Approximate values from a learned model for materials that may not exist:

Within ML-DFT (r2SCAN), SrGeP₂Se₈ (C2/c) is found to have an electronic polarisability of 50.9 Å³ per formula unit.